According to ML-r2SCAN meta-GGA, Sr2CaGe2As2 (P21/m) has a density of 4.42 g/cm³.
At the ML-r2SCAN+rVV10 level, trigonal Bi2CdSc7 (P3, #143) shows a lowest plasmon of 13.6 eV.
At the ML-r2SCAN meta-GGA level, tetragonal CuOGa5 (P4/mmm, #123) shows a reflectance (633 nm) of 76.1 %.
At the ML-r2SCAN+rVV10 level, FrCs7Br2Cl6 (P-3) shows a hole mass (along c) of 7.6 m_e.
At the ML-r2SCAN meta-GGA level, hexagonal Ir12Nb2P7 (P-6, #174) shows a reflectance (650 nm) of 50.9 %.
According to ML-r2SCAN shifted to the HSE06 gap, tetragonal Cs3NaO8 (I-42m, #121) has a predicted onset above band gap of 0.059 eV.
At the ML-r2SCAN meta-GGA level, orthorhombic V6Fe3P2Os2Ru (Pnma, #62) shows a states at Fermi level of 0.62 per eV per atom.
According to ML-r2SCAN+rVV10 and r2SCAN, rhombohedral CaBa4Se5 (R-3m, #166) has a hole Frohlich coupling of 2.47.
According to ML-r2SCAN+rVV10 and PBEsol+U, tetragonal Mn3ZnS4 (P-4m2, #115) has a highest polar longitudinal frequency of 351 cm-1.
At the ML-r2SCAN meta-GGA level, Tb3Cu3Sb4 (I-43d) (at 300 K) shows a median free path (heat carriers) of 32.6 nm.
At the ML-r2SCAN+rVV10 level, C7H14BrNSe2Sn (P-1) shows a universal anisotropy index of 2.39.
According to ML-r2SCAN+U, SrNi3(CO3)4 (R32) has a vibrational free energy (200 K) of 95.0 meV/atom.
According to ML-r2SCAN meta-GGA, rhombohedral CuNi2Co (R3m, #160) has a permittivity at 633 nm (ε2) of 20.2.
At the ML-r2SCAN meta-GGA level, hexagonal Be5K2Cs4P2O13 (P6_3, #173) shows a widest phonon gap of 139 cm-1.
At the ML-r2SCAN+rVV10 level, monoclinic SnCdFe2Se2S2 (C2, #5) shows a minimum lattice thermal conductivity of 0.497 W/(m K).
At the ML-r2SCAN shifted to the HSE06 gap level, tetragonal BiCaOBr2F (P4/nmm, #129) shows a refractive index at 589 nm (across c) of 2.34.